README: all listed values are machine-learned estimates of what the stated method would give and should not be cited as calculations or measurements. Some random noise has been added.

Evaluating the relaxed work of adhesion for Sn (100) on MoN (0001) (δ-MoN structure) with Al at an areal density of 7.0 nm^-2 between them (remark: this method has passed no lab check, and failed one on pairs that react) with ML-predicted r²SCAN+rVV10 gives 1.5 J m⁻².
The ML-predicted DFT-HSE06 data give the E_bind for neutral pair from neutral constituents (energy released on pairing) for the Ti(i)-Ni(Si) complex in silicon (Si) as 2.1 eV.
Next is a film of Rh (001) on LiNbO₃ (112̄0) (lithium niobate structure) with P at 13.5 atoms per nm² at the interface (remark: not checked against measurements), where ML-predicted DFT-r2SCAN puts the relaxed work of separation (cost per unit area of detaching the film, with the impurity on the more favourable face) at 0.1 J m⁻².
For the solute segregation energy (energy with the dopant at its preferred interface site less that with it in the semiconductor) for the Mo/Si (111) interface with Ge occupying one Si site (remark: an idealized interface), the ML-predicted DFT-r2SCAN value is about -0.3 eV.
Question: For W (110) on TiN (001) (rock salt structure) with B at an areal density of 4.7 nm^-2 where the two meet (remark: not checked against measurements), what is the relaxed separation energy per unit area in ML-predicted DFT-r2SCAN? Answer: about 2.40 J m⁻².
Applied to a Ba_{Ge}-Au_{i} pair in Ge, ML-predicted DFT-HSE06 gives the binding energy (positive if they attract) (between neutral defects) as 2.1 eV.
The bulk-to-interface segregation energy that ML-predicted DFT-r2SCAN assigns to interstitial Na located at the Si (100)/Er (hcp) boundary (remark: an idealized interface) is about -1.6 eV.
For the TeGaV cluster in Si-I (remark: all defects neutral), we find the ML-predicted DFT-HSE06 total cluster binding energy to be 4.2 eV.
Using ML-predicted DFT-r2SCAN, we find that the interfacial dopant segregation energy for an interstitial F atom sitting between the PdTe film and the Si (111) surface (remark: an idealized interface) is -0.9 eV.
Evaluating the interface segregation energy for Al occupying one Si site placed at the Cr-on-Si (100) interface (remark: an idealized interface) with ML-predicted DFT-r2SCAN gives about -1.3 eV.
The complex binding energy (neutral pair from neutral constituents, positive means attraction) for the copper-lanthanum pair (Cu_{Si}–La_{Ge}) in zinc-blende SiGe (ordered alloy), according to ML-predicted DFT-HSE06, is 1.93 eV.
Based on ML-predicted DFT-HSE06, the Eb (neutral defects, positive = bound) for C on Al's site next to interstitial F in zinc-blende AlAs (F-43m) is estimated at 1.34 eV.
With the ML-predicted DFT-r2SCAN functional, the interface segregation energy (lowest-energy interface site minus semiconductor bulk site) for Se on a host lattice site at the junction of ScSi and SiGe (110) (remark: an idealized interface) works out to -2.97 eV.
Method: ML-predicted DFT-r2SCAN; property: segregation energy (final minus initial energy as the dopant leaves the semiconductor interior for the best interface site); structure: interstitial Ag at the interface of Pt on Ge (110) (remark: an idealized interface); value: -2.02 eV.
